Within ML-r2SCAN meta-GGA, monoclinic BaSn(OH)$_{6}$ [No. 14] is found to have a shear modulus of 22.8 GPa.

Within ML-r2SCAN meta-GGA, La6Lu2CO [Fm-3m] is found to have a shear modulus of 31.6 GPa.

tetragonal Sc$_{2}$ZnIn$_{3}$Ag$_{10}$ [No. 139] was studied in ML-r2SCAN meta-GGA, where its shear modulus equals 27.4 GPa.

triclinic SnOS [No. 2] was studied in ML-r2SCAN meta-GGA, where its shear modulus equals 21.9 GPa.

tetragonal CrNi$_{9}$In$_{2}$ [No. 123] was studied in ML-r2SCAN meta-GGA, where its shear modulus equals 80 GPa.

rhombohedral GePdNF$_{9}$ [No. 160] was studied in ML-r2SCAN meta-GGA, where its shear modulus equals 8.3 GPa.

orthorhombic YMnGe$_{2}$ [No. 38] was studied in ML-r²SCAN+rVV10, where its shear modulus equals 51 GPa.

Within ML-r2SCAN meta-GGA, NiRh2Pt5 [Fmmm] is found to have a shear modulus of 98 GPa.